Rough figures, taken from calculations and perturbed at random.

In approximate r2SCAN, the strongest segregation energy associated with Pt with Mg in solid solution (500 K) is about -0.02 eV.
Turning to Ru with Mn in solid solution (600 K), the approximate r2SCAN strongest segregation energy amounts to -0.06 eV.
The entry for Al with Sb in solid solution (400 K) records the approximate r2SCAN strongest segregation energy as about -0.77 eV.
In approximate r2SCAN, the strongest segregation energy associated with W with Na in solid solution (850 K) is -1.5 eV.
For a system consisting of Rh in Ru at 900 K, the approximate r2SCAN strongest segregation energy is -0.21 eV.
Approximate r2SCAN predicts the strongest segregation energy for Ag in Cu at 450 K to be about -0.34 eV.
For the strongest segregation energy of Ru with Mo in solid solution (900 K), approximate r2SCAN yields -0.27 eV.
The approximate r2SCAN number for the strongest segregation energy of Re in Ti at 750 K is about -0.92 eV.
Approximate r2SCAN strongest segregation energy for W with S in solid solution (750 K): -3.8 eV.
The strongest segregation energy that approximate r2SCAN assigns to Ru with F in solid solution (650 K) is about -2.19 eV.
For a system consisting of Os in Ag at 450 K, the approximate r2SCAN strongest segregation energy is -0.03 eV.
The approximate r2SCAN prediction for the strongest segregation energy of Sr in Au at 600 K is -1.04 eV.
For a system consisting of W with Zr in solid solution (650 K), the approximate r2SCAN strongest segregation energy is -0.96 eV.
Result for Cu with B in solid solution (500 K), approximate r2SCAN level, strongest segregation energy: -1.84 eV.
The strongest segregation energy that approximate r2SCAN assigns to Co with In in solid solution (800 K) is -1.4 eV.
